A fitted model's guesses for known or invented materials.

monoclinic Cs$_2$Ca$_2$Mo$_3$As$_2$O$_{16}$ (P2$_1$, No. 4)
functional: ML-r²SCAN+U
vibrational free energy (200 K): 49.9 meV/atom

Au5Cu4Al (P4/mmm)
functional: ML-r²SCAN
bulk over shear modulus: 6.00

PbTi$_3$O$_7$(001)/BaB$_2$Se$_6$(001) interface
functional: ML-r²SCAN+rVV10
interface dipole: -0.06 eV

orthorhombic Sr$_5$P$_4$Te (Immm, No. 71)
functional: ML-r²SCAN+rVV10
hydrostatic bulk modulus: 45 GPa

orthorhombic BaSrMgP$_2$ (Cmc2$_1$, No. 36)
functional: ML-r²SCAN+rVV10
highest phonon frequency: 354 cm-1

Ca6Lu3Mn5O17 (I-4m2)
functional: ML-r²SCAN shifted to the HSE06 gap
direct absorption at 589 nm: 0.3 per μm

cubic CuZnO$_2$ (F$\bar{4}$3m, No. 216), evaluated at temperature T = 300 K
functional: ML-r²SCAN
frequency below which heat is carried (90%): 172 cm-1

monoclinic Ti$_9$ZrO$_{20}$ (C2/m, No. 12)
functional: ML-r²SCAN shifted to the HSE06 gap
efficiency of an ideal solar cell 0.5 μm thick by direct absorption: 0.2 %

hexagonal HfGaC (P$\bar{6}$2m, No. 189)
functional: ML-r²SCAN
transverse sound speed: 3.23 km/s

monoclinic LaSi$_2$Sb (C2/m, No. 12)
functional: ML-r²SCAN
magnetic moment: 0.000 μB per atom

tetragonal Hf$_3$MgCu$_3$Ge$_2$Rh$_6$ (P4/mmm, No. 123)
functional: ML-r²SCAN
cohesive energy with spin-orbit coupling: 5.38 eV/atom

HgGe3Br8 (R-3m)
functional: ML-r²SCAN+rVV10 shifted to the HSE06 gap
refractive index at 589 nm: 2.49